According to ML-r²SCAN, intermetallic V6Rh5Ag (Immm) has a largest spin moment within a sphere of 1.20 μB. At the ML-r²SCAN level, Ca6Hf10Co9Cu3S40 (C2/m) shows a largest spin moment within a sphere of 1.81 μB. According to ML-r²SCAN, intermetallic Sc4Al2RuSn (R-3m) has a largest spin moment within a sphere of 0.27 μB. At the ML-r²SCAN level, intermetallic V12Pt3Ga (Pmmm) shows a largest spin moment within a sphere of 0.75 μB. At the ML-r²SCAN level, the chromium iron silicide Cr6FeSi2 (P-62m) shows a largest spin moment within a sphere of 2.55 μB. According to ML-r²SCAN, Hg2Ru2O7 pyrochlore has a largest spin moment within a sphere of 1.36 μB. According to ML-r²SCAN, intermetallic Ta6Mo5V (Immm) has a largest spin moment within a sphere of 1.67 μB. At the ML-r²SCAN level, Mn7Ag3SbPd29 (P-42m) shows a largest spin moment within a sphere of 4.21 μB. At the ML-r²SCAN level, the cerium rhodium arsenide Ce2Rh7As4 (Pmn21) shows a largest spin moment within a sphere of 0.76 μB. According to ML-r²SCAN, In2CrIr5B2 (Fm-3m) has a largest spin moment within a sphere of 3.08 μB. At the ML-r²SCAN+U level, MnMoAl2 (Pc) shows a largest spin moment within a sphere of 2.88 μB. According to ML-r²SCAN, intermetallic PdCrFe4Sn2 (P4/mmm) has a largest spin moment within a sphere of 2.99 μB. According to ML-r²SCAN, Ca2Cu3Ga6 (P-62m) has a largest spin moment within a sphere of 0.26 μB. According to ML-r²SCAN, intermetallic MnRu5Al6 (Immm) has a largest spin moment within a sphere of 3.55 μB. At the ML-r²SCAN+U level, the manganese hafnium fluoride MnHfF6 (R-3) shows a largest spin moment within a sphere of 4.33 μB. According to ML-r²SCAN, the zirconium iron phosphide ZrFeP2 (I-42m) has a largest spin moment within a sphere of 1.92 μB. At the ML-r²SCAN level, the zirconium scandium copper germanide ZrSc21Cu7Ge5 (P-3m1) shows a largest spin moment within a sphere of 0.28 μB. At the ML-r²SCAN+U level, the bismuth manganese hafnium oxide Bi2MnHfO6 (P-31m) shows a largest spin moment within a sphere of 4.18 μB. At the ML-r²SCAN+U level, RaCu3Ti4O12 (Im-3) shows a largest spin moment within a sphere of 0.67 μB. At the ML-r²SCAN level, intermetallic Ba2Co2Mg3 (C2/m) shows a largest spin moment within a sphere of 1.69 μB. According to ML-r²SCAN, Ti3In3NiAgPd12 (P4/mmm) has a largest spin moment within a sphere of 0.76 μB. At the ML-r²SCAN level, the cobalt iridium antimonide CoIrSb2 (Pmma) shows a largest spin moment within a sphere of 1.16 μB. According to ML-r²SCAN, EuAl5Cu2Ru2Rh (Fm-3m) has a largest spin moment within a sphere of 6.70 μB. According to ML-r²SCAN, intermetallic Zr9Sc4Ta3Co8 (C222) has a largest spin moment within a sphere of 0.97 μB. At the ML-r²SCAN level, intermetallic VCrPt6 (P4/mmm) shows a largest spin moment within a sphere of 3.28 μB. At the ML-r²SCAN level, intermetallic Eu3NbCo7Sn6 (C2/m) shows a largest spin moment within a sphere of 6.76 μB. At the ML-r²SCAN level, the yttrium hafnium cobalt carbide YHf2CoC (Cmcm) shows a largest spin moment within a sphere of 1.12 μB. At the ML-r²SCAN+U+rVV10 level, the rubidium lithium molybdenum fluoride Rb2LiMoF6 (Fm-3m) shows a largest spin moment within a sphere of 1.81 μB. At the ML-r²SCAN level, intermetallic Sc3Cr2Ni2 (Cmmm) shows a largest spin moment within a sphere of 3.04 μB. At the ML-r²SCAN level, the yttrium iron phosphide Y2FeP (P21/m) shows a largest spin moment within a sphere of 2.52 μB. At the ML-r²SCAN level, Sc2Fe2Ge (C2/c) shows a largest spin moment within a sphere of 2.25 μB. According to ML-r²SCAN+U, CaMgMn2HgF13 (P21/c) has a largest spin moment within a sphere of 2.94 μB.